Calculated results with some random noise added

* diamond cubic Si [Fd-3m], substitutional Ge on the Si site and the Ni interstitial on neighbouring sites: approximate HSE06 (remark: Ge_Si–Ni_i(+1) is lower with its parts further apart; Ge_Si–Ni_i(0) is lower with its parts further apart) location of ε(+1/0) above the valence band edge 0.16 eV
* C [Fd-3m], single Ge atom replacing C paired with a single O atom replacing C at nearest-neighbour distance: approximate HSE06 0/-1 charge-state transition energy above the VBM 3.83 eV
* α-Al2O3, oxygen vacancy beside substitutional nitrogen on the oxygen sublattice: approximate HSE06 +2/+1 level relative to the VBM 2.1 eV
* monoclinic HfO2, C on O's site next to interstitial Li: approximate HSE06 (remark: C_O–Li_i(+5) may not be converged) position of the +5/+1 level above the VBM 2.51 eV
* bulk 2H-WS2, single W vacancy as a nearest neighbour of Mo substituting for W: approximate HSE06 (remark: Mo_W–v_W(-3) may not be converged) E(-2/-3) − E_VBM 1.43 eV
* 4H-SiC, As_Si-C_i complex: approximate HSE06 +3/+2 level relative to the VBM 0.04 eV